# ML estimates for real and hypothetical materials

Calculations on Ti2GaGe (P4/mmm) with ML-LDA yield a bulk elastic modulus of 143 GPa. Calculations on SiAsCl (Pmmn, orthorhombic) with ML-HSE06+D3 yield a formation energy of -0.54 eV per atom. Calculations on Hf₁₅SiO₃₂ (I4̄2m, tetragonal) with ML-r²SCAN yield a r2SCAN electronic dielectric constant of 4.55. Calculations on Zn₃LaAs₃ (P6₃/mmc, hexagonal) with ML-r²SCANh yield a static k value of 25.5. Calculations on Fe₄Pd₃MgO₁₂ (P6̄2m, hexagonal) with ML-r²SCAN+U yield a modulus of rigidity (G) of 68 GPa. Calculations on Sb–P–Te–S glass (48 at.% Sb, 16 at.% P, 11 at.% Te and 25 at.% S) with ML-r²SCAN+rVV10 (remark: a learned potential made the glass) yield a mass density of 4.93 g/cm^3. With ML-r²SCAN+rVV10, we obtain for Fddd Sc2Te3(001) on Pm-3m SrTiO3(110), fit 2 (remark: this method failed a lab check) an ideal work of separation of 1.12 J m⁻². Calculations on C6H16N2S4W (P-1) with ML-r²SCAN+rVV10 yield a CBM effective mass of 5.6 m₀. Calculations on RuB₂ deposited on AlN(0001̄) with ML-r²SCAN with HSE06 band edges (remark: this method failed a lab check) yield a ΦBn of 1.79 eV. Calculations on Ca₃Sr₂BaH₁₂ (C222, orthorhombic) with ML-r²SCAN yield a CBM effective mass of 0.75 m₀. With ML-HSE06, we obtain for Ga₂LuSrSiPO₁₀ (P1̄, triclinic) a high-frequency dielectric constant ε∞ of 3.04. With ML-r²SCAN, we obtain for BiLaO₃ (R3c, rhombohedral) a κL (avg., isotopically pure, 300 K, r2SCAN-BTE) of 2.43 W m⁻¹ K⁻¹. With ML-r²SCAN, we obtain for a dilute La solute in Ti (P6/mmm) a heat of solution ΔH_sol from the pure element of 1.87 eV. Calculations on a crystalline MoWC₂/ZrO₂ gate stack with ML-r²SCAN (remark: a learned potential made the glass) yield a work of separation W_sep without relaxation of 1.54 J m⁻². Calculations on TaO₅V (Pnma, orthorhombic) with ML-r²SCAN yield a modulus of rigidity (G) of 47.5 GPa. Calculations on Ni₂Ba₆As (C2/m, monoclinic) with ML-r²SCAN+rVV10 yield a formation energy of -0.31 eV per atom. Calculations on Hg₃Rb₂CsI₉ (C2/c, monoclinic) with ML-r²SCAN+rVV10 yield a formation energy of -0.92 eV per atom. With an ML model of a learned potential, we obtain for Si₀.₃₈Al₀.₃₁Mg₀.₂₁Ta₀.₁Ox glass a mass density of 3.22 g/cm^3. With ML-r²SCAN, we obtain for ReO₃ deposited on GaN(0001̄) an energy per unit interface area of -1.16 J m⁻². With ML-r²SCAN with HSE06 band edges, we obtain for Ti-site Al (AlTi) in fresnoite (TiBa₂Si₂O₈) (in the growth that favours it most) (remark: further charges may be stable) a formation energy (EF = Eg/2) of 1.00 eV. Calculations on Ge–As–S glass (10 at.% Ge, 39 at.% As and 51 at.% S) with ML-r²SCAN+D3 (remark: a learned potential made the glass) yield a formation energy of -0.10 eV per atom. With ML-r²SCAN, we obtain for Li2BeGeO4 (C2221) (at 300 K) a kL (no isotope scattering) of 15.5 W m⁻¹ K⁻¹. Calculations on the (10-14) surface of Yb2Hf6Ga3Si2C3 (R-3m) with ML-r²SCAN yield a work function Φ of 3.60 eV. Calculations on Y on Ca's site in Ca2YVO6 (P-1) with ML-r²SCAN with HSE06 band edges (remark: further charges may be stable) yield a (+1/0) level relative to the valence band maximum of 3.07 eV.